Machine-learning estimates, not calculations

formula; space group; case; theory; remark; result
3C-SiC; F-43m; Li on C's site next to N on C's site; ML-hybrid DFT (HSE06); shallow levels aren't counted; transition level above valence band (+2/+1) 0.47 eV
2H-molybdenum disulfide; -; Hf_{Mo}-Li_{Mo} associate; estimated hybrid DFT (HSE06); -; binding energy (positive if they attract) (between neutral defects) 0.91 eV
monoclinic ordered Hf0.5Zr0.5O2; #7; Zn_{Zr}-Be_{i} associate, alloy with ordered site occupancy; surrogate hybrid DFT (HSE06); -; binding energy (positive if they attract) (Fermi level at mid-gap) 1.72 eV
rutile SnO2; P42/mnm; B on Sn's site next to a vacancy of Sn; ML-estimated hybrid DFT (HSE06); -; binding energy (positive if they attract) (B_Sn(-1) + v_Sn(-1) → B_Sn–v_Sn(-2)) 0.76 eV
hexagonal La2O3; P-3m1; Ta on La's site next to interstitial N; surrogate hybrid DFT (HSE06); -; binding energy (positive if they attract) (Ta_La(+2) + N_i(-1) → Ta_La–N_i(+1)) 1.02 eV
aluminum nitride (AlN); -; C_{Al}-Si_{Al} associate; estimated hybrid DFT (HSE06); -; binding energy (positive if they attract) (Fermi level at the conduction band's bottom) 2.33 eV
alpha-quartz SiO2; P3221; Cu on Si's site next to Mg on Si's site; estimated hybrid DFT (HSE06); -; binding energy (positive if they attract) (between neutral defects) 2.82 eV
beta-gallium oxide; #12; S_{O}-Fe_{i} associate; ML-hybrid DFT (HSE06); -; binding energy (positive if they attract) (Fermi level at mid-gap) 0.07 eV
argutite (germanium dioxide); -; Sb_{Ge}-Cl_{i} associate; estimated hybrid DFT (HSE06); -; binding energy (positive if they attract) (Sb_Ge(+1) + Cl_i(+1) → Sb_Ge–Cl_i(+2)) -0.41 eV
gallium nitride (GaN); -; Br_{N}-Cl_{i} associate; estimated hybrid DFT (HSE06); -; binding energy (positive if they attract) (Fermi level at mid-gap) -0.53 eV
GaP; F-43m; Ca migration by the interstitial mechanism, zinc-blende, charge +2; ML-estimated DFT (r2SCAN); -; migration barrier 1.46 eV
zinc oxide (ZnO); -; Cl_{O}-F_{i} associate; estimated hybrid DFT (HSE06); -; binding energy (positive if they attract) (between neutral defects) 2.69 eV